These calculated values have been blurred a little, so none is exact

{"formula": "β-Ga2O3", "sg": "C2/m", "case": "Li_Ga-Si_Ga pair", "xc": "approximate HSE06", "Fermi-level-dependent binding energy at the host's own trapped hole's level [eV]": -0.32}
{"formula": "wurtzite AlN", "case": "substitutional B on the Al site as a nearest neighbour of one Ga atom in place of a host Al atom", "xc": "approximate HSE06", "binding energy (positive if they attract) (Fermi level at mid-gap) [eV]": -0.02}
{"formula": "α-quartz SiO2", "case": "S_O-S_O complex", "xc": "approximate HSE06", "complex binding energy for total charge +2 [eV]": 0.81}
{"formula": "InGaAs2", "case": "W on interstitial sites in charge state +2, ordered zinc-blende, unpaired electrons: 2", "xc": "approximate r2SCAN", "remark": "The search reached its limit of time before it had tried every likely hop, so a lower path is likelier than usual; If the spin changes on the way, to 4 unpaired electrons, the barrier in HSE06 could be as low as 0.90 eV", "kinetic barrier to long-range diffusion (within the (0 0 1) plane) [eV]": 1.1}
{"formula": "alpha-Al2O3", "case": "vacancy of Al next to a vacancy of O", "xc": "approximate HSE06", "remark": "the host may rearrange around v_Al–v_O(-3); v_Al can rearrange into a lower defect", "binding energy evaluated at the conduction band's bottom [eV]": -0.27}
{"formula": "bixbyite In2O3", "sg": "Ia-3", "case": "C on O's site next to Mg on In's site", "xc": "approximate HSE06", "remark": "C_O–Mg_In(+3) has rearranged away from the named sites", "binding energy (positive if they attract) (between neutral defects) [eV]": 3.14}
{"formula": "rhombohedral LaAlO3", "case": "complex of Mg on the Al site and a H_i interstitial", "xc": "approximate HSE06", "fixed-charge binding energy (q = -2) [eV]": 0.08}
{"formula": "4H-SiC", "case": "nearest-neighbor pair of an oxygen interstitial and carbon on the silicon site", "xc": "approximate HSE06", "remark": "C_Si–O_i(+1) can rearrange into a lower defect; C_Si–O_i can rearrange into a lower defect", "energy gain upon C_Si(0) + O_i(+1) → C_Si–O_i(+1) [eV]": 1.87}
{"formula": "zinc-blende GaAs", "sg": "F-43m", "case": "As vacancy beside a S atom occupying an As site", "xc": "approximate HSE06", "remark": "the host may rearrange around S_As–v_As(0); S_As–v_As(-1) can rearrange into a lower defect; the host may rearrange around S_As–v_As(-1); S_As–v_As can rearrange into a lower defect", "E_C − ε(0/-1) [eV]": 0.18}
{"formula": "rutile TiO2", "case": "Sn substituting Ti and migrating via a Ti vacancy [-4]", "xc": "approximate r2SCAN", "migration enthalpy (along [0 0 1]) [eV]": 2.35}
{"formula": "monoclinic HfO2", "sg": "P21/c", "case": "Mg on Hf's site next to Zr on Hf's site", "xc": "approximate HSE06", "energy lowering upon pairing, Mg_Hf(0) + Zr_Hf(0) → Mg_Hf–Zr_Hf(0) [eV]": 0.06}
{"formula": "Hf0.5Zr0.5O2 in hafnia's polar orthorhombic form, with Hf and Zr in alternate (001) planes", "case": "nearest-neighbor pair of interstitial hydrogen and titanium in place of one hafnium atom", "xc": "approximate HSE06", "binding energy with the Fermi level at mid-gap [eV]": 0.31}
{"formula": "wurtzite GaN", "sg": "P63mc", "case": "Li_Ga-Zn_Ga complex", "xc": "approximate HSE06", "remark": "the host may rearrange around Li_Ga–Zn_Ga(0)", "energy lowering upon pairing, Li_Ga(0) + Zn_Ga(0) → Li_Ga–Zn_Ga(0) [eV]": 1.16}
{"formula": "monoclinic ZrO2", "case": "1NN complex of N substituting for O with Nb on the Zr sublattice", "xc": "approximate HSE06", "remark": "N_O–Nb_Zr(+5) may not be converged", "+5/+3 transition level relative to the CBM (downward) [eV]": 3.06}
{"formula": "zinc-blende BAs", "case": "interstitial Co atoms carrying total charge +1, unpaired electrons: 2", "xc": "approximate HSE06", "kinetic barrier to long-range diffusion (in all three dimensions) [eV]": 1.74}
{"formula": "silicon", "case": "Sn_Si substitution paired with a cobalt interstitial", "xc": "approximate HSE06", "remark": "at or just beyond a band edge in HSE06", "ε(+1/0) − E_V [eV]": 1.13}
{"formula": "zinc-blende SiGe", "case": "V_Ge vacancy paired with a missing Ge atom, an ordered alloy", "xc": "approximate HSE06", "remark": "v_Ge–v_Ge(-1) can rearrange into a lower defect; v_Ge–v_Ge(-2) can rearrange into a lower defect; a lower state of v_Ge–v_Ge(-2) may be missing", "(-1/-2) level measured from the valence band maximum [eV]": 0.52}
{"formula": "rutile SnO2", "case": "nearest-neighbor pair of a Ta_Sn substitution and N substituting for O", "xc": "approximate HSE06", "pair binding energy (N_O(0) + Ta_Sn(+1) → N_O–Ta_Sn(+1)) [eV]": -0.02}
{"formula": "tetragonal GeO2", "case": "Si on Ge's site next to a vacancy of Ge", "xc": "approximate HSE06", "remark": "Si_Ge–v_Ge(+2) can rearrange into a lower defect; Si_Ge–v_Ge can rearrange into a lower defect; v_Ge(0) can rearrange into a lower defect; the host may rearrange around v_Ge(0); v_Ge can rearrange into a lower defect", "complex binding energy with E_F at the valence band's top [eV]": 0.25}
{"formula": "bixbyite Y2O3", "case": "Ge substituting for Y adjacent to an interstitial H atom", "xc": "approximate HSE06", "0/-2 level relative to the VBM [eV]": 3.91}
{"formula": "hcp Ti", "case": "Ru_Ti–V_Ti pair", "xc": "approximate r2SCAN", "migration barrier (in all three dimensions) [eV]": 0.68}